Estimated by a model fitted to DFT

beta-Ga₂O₃ [C2/m], (B(Ga)–Niᵢ) defect complex by ML-estimated HSE06 hybrid DFT (remark: shallow levels aren't counted) → transition level above valence band (+1/0) 3.35 eV
c-In₂O₃, (C(In)–W(In)) defect complex by ML-HSE06 hybrid DFT (remark: shallow levels aren't counted) → transition level above valence band (+4/+3) 2.25 eV
monoclinic HfO₂ [P2₁/c], (Cd(Hf)–Sr(Hf)) defect complex by surrogate HSE06 hybrid DFT (remark: shallow levels aren't counted) → transition level above valence band (0/-1) 0.96 eV
α-Al₂O₃, (In(Al)–Ti(Al)) defect complex by ML-predicted HSE06 hybrid DFT (remark: shallow levels aren't counted) → transition level above valence band (0/-1) 6.11 eV
fluorite CaF₂, (Liᵢ–Liᵢ) defect complex by estimated HSE06 hybrid DFT (remark: shallow levels aren't counted) → transition level above valence band (+2/0) 8.15 eV
baddeleyite (ZrO₂), (Si(O)–Ti(Zr)) defect complex by ML-HSE06 hybrid DFT (remark: shallow levels aren't counted) → transition level above valence band (0/-2) 3.37 eV
α-quartz SiO2 [P3221], Zr on Si's site next to interstitial vanadium (V, which isn't a vacancy) by estimated HSE06 hybrid DFT (remark: shallow levels aren't counted) → transition level above valence band (0/-1) 6.39 eV
zinc-blende GaP [F-43m], Li on Ga's site next to Sn on Ga's site by ML-predicted HSE06 hybrid DFT (remark: shallow levels aren't counted) → transition level above valence band (0/-1) 0.28 eV
zinc blende SiGe, (S(Ge)–Beᵢ) defect complex, ordered mixed crystal by estimated HSE06 hybrid DFT (remark: shallow levels aren't counted) → transition level above valence band (+1/0) 0.6 eV
hexagonal GaN, (I(N)–Si(Ga)) defect complex by ML-estimated HSE06 hybrid DFT (remark: shallow levels aren't counted) → transition level above valence band (+3/+1) 2.22 eV
cubic Y₂O₃, (Be(Y)–C(O)) defect complex by ML-estimated HSE06 hybrid DFT (remark: shallow levels aren't counted) → transition level above valence band (+3/+1) 3.18 eV
BN [F-43m], Mg on B's site next to a vacancy of N by surrogate HSE06 hybrid DFT (remark: shallow levels aren't counted) → transition level above valence band (-1/-2) 5.23 eV
wurtzite AlN, (Beᵢ–Hᵢ) defect complex by ML-estimated HSE06 hybrid DFT (remark: shallow levels aren't counted) → transition level above valence band (+3/+1) 1.67 eV
ZrSiO4 [I41/amd], P on Zr's site next to interstitial C by estimated HSE06 hybrid DFT (remark: shallow levels aren't counted) → transition level above valence band (+1/0) 4.06 eV
sinoite (Si₂N₂O), (C(O)–Zn(Si)) defect complex by ML-estimated HSE06 hybrid DFT (remark: shallow levels aren't counted) → transition level above valence band (-3/-4) 4.97 eV
2H-MoS2 [P63/mmc], Mg on Mo's site next to W on Mo's site by ML-predicted HSE06 hybrid DFT (remark: shallow levels aren't counted) → transition level above valence band (-1/-2) 0.6 eV
HfZrO₄ [Pc], (Cd(Zr)–Y(Hf)) defect complex, ordered mixed crystal by estimated HSE06 hybrid DFT (remark: shallow levels aren't counted) → transition level above valence band (+1/0) 0.53 eV
rhombohedral LaAlO₃, (Hf(Al)–Liᵢ) defect complex by estimated HSE06 hybrid DFT (remark: shallow levels aren't counted) → transition level above valence band (+2/0) 5.33 eV
cubic InP [F-43m], (O(P)–Niᵢ) defect complex by surrogate HSE06 hybrid DFT (remark: shallow levels aren't counted) → transition level above valence band (+1/0) 1.14 eV
4H-SiC, (F(C)–O(C)) defect complex by ML-predicted HSE06 hybrid DFT (remark: shallow levels aren't counted) → transition level above valence band (+5/+3) 0.17 eV
diamond cubic Si [Fd-3m], interstitial N next to interstitial vanadium (V, which isn't a vacancy) by surrogate HSE06 hybrid DFT (remark: shallow levels aren't counted) → transition level above valence band (+1/0) 0.7 eV
periclase (MgO), (Y(Mg)–Hᵢ) defect complex by surrogate HSE06 hybrid DFT (remark: shallow levels aren't counted) → transition level above valence band (+2/0) 4.11 eV
C [Fd-3m], Sn on C's site next to interstitial Li by surrogate HSE06 hybrid DFT (remark: shallow levels aren't counted) → transition level above valence band (0/-1) 4.04 eV
2H-WS₂, (Si(W)–Te(S)) defect complex by ML-estimated HSE06 hybrid DFT (remark: shallow levels aren't counted) → transition level above valence band (-1/-2) 0.79 eV
rutile TiO₂, (Fe(Ti)–Hᵢ) defect complex by ML-estimated HSE06 hybrid DFT (remark: shallow levels aren't counted) → transition level above valence band (0/-1) 2.96 eV
zinc blende GaAs [F-43m], (Ta(Ga)–V(Ga)) defect complex by ML-predicted HSE06 hybrid DFT (remark: shallow levels aren't counted) → transition level above valence band (0/-1) 0.42 eV
beta-Si₃N₄, (P(N)–Se(N)) defect complex by estimated HSE06 hybrid DFT (remark: shallow levels aren't counted) → transition level above valence band (+3/+2) 0.05 eV